{"compound": "barium lanthanum copper sulfide (BaLaCuS3)", "space_group": "No. 63", "method": "ML-DFT (r2SCAN)", "average lattice thermal conductivity κL at 300 K without isotope scattering (Boltzmann transport equation, r2SCAN) [W/mK]": 1.70}
{"compound": "Ta7La8PO32", "space_group": "No. 1", "system": "at a temperature of 300 K", "method": "ML-DFT (r2SCAN)", "κL (isotopically pure) [W/mK]": 2.40}
{"compound": "gallium aluminum arsenide (GaAl4As5)", "space_group": "No. 44", "method": "ML-DFT (r2SCAN)", "average lattice thermal conductivity κL at 300 K without isotope scattering (Boltzmann transport equation, r2SCAN) [W/mK]": 46}
{"compound": "magnesium indium gallium phosphide (Mg6In3GaP8)", "space_group": "No. 4", "method": "ML-r2SCAN+rVV10", "average lattice thermal conductivity κL at 300 K without isotope scattering (Boltzmann transport equation, r2SCAN) [W/mK]": 9.5}
{"compound": "double perovskite RuNiLa2O6", "system": "at a temperature of 300 K", "method": "ML-DFT (r2SCAN)", "κL (isotopically pure) [W/mK]": 4.5}
{"compound": "sodium neptunium oxide (Na6NpO12)", "space_group": "No. 148", "system": "at a temperature of 300 K", "method": "ML-DFT (r2SCAN)", "κL (isotopically pure) [W/mK]": 1.73}
{"compound": "SrSi2O5", "space_group": "No. 2", "system": "at a temperature of 300 K", "method": "ML-DFT (r2SCAN)", "κL (isotopically pure) [W/mK]": 5.2}
{"compound": "strontium aluminum nitride (Sr3Al2N4)", "space_group": "No. 19", "system": "at a temperature of 300 K", "method": "ML-DFT (r2SCAN)", "κL (isotopically pure) [W/mK]": 3.5}
{"compound": "mercury manganese oxide (HgMn6O13)", "space_group": "No. 2", "system": "at a temperature of 300 K", "method": "ML-r2SCAN+U", "κL (isotopically pure) [W/mK]": 12.2}
{"compound": "barium tin telluride (BaSn2Te3)", "space_group": "No. 26", "system": "at a temperature of 300 K", "method": "ML-r2SCAN+rVV10", "κL (isotopically pure) [W/mK]": 0.56}
{"compound": "KPb4LaSe6", "space_group": "I41/amd", "system": "temperature: 300", "method": "ML-r2SCAN+rVV10", "average lattice thermal conductivity κL at 300 K without isotope scattering (Boltzmann transport equation, r2SCAN) [W/mK]": 1.09}
{"compound": "Ca2Ge5N8", "space_group": "No. 9", "method": "ML-DFT (r2SCAN)", "average lattice thermal conductivity κL at 300 K without isotope scattering (Boltzmann transport equation, r2SCAN) [W/mK]": 4.0}
{"compound": "Mo2NiGaScLi2F18", "space_group": "No. 100", "system": "at a temperature of 300 K", "method": "ML-r2SCAN+U", "κL (isotopically pure) [W/mK]": 1.81}
{"compound": "Au2BaGeS4", "space_group": "No. 23", "method": "ML-r2SCAN+rVV10", "average lattice thermal conductivity κL at 300 K without isotope scattering (Boltzmann transport equation, r2SCAN) [W/mK]": 1.40}
{"compound": "vanadium holmium oxide (VHoO4)", "space_group": "No. 14", "system": "at a temperature of 300 K", "method": "ML-DFT (r2SCAN)", "κL (isotopically pure) [W/mK]": 2.52}
{"compound": "platinum bromide (PtBr2)", "space_group": "No. 14", "method": "ML-r2SCAN+rVV10", "average lattice thermal conductivity κL at 300 K without isotope scattering (Boltzmann transport equation, r2SCAN) [W/mK]": 2.00}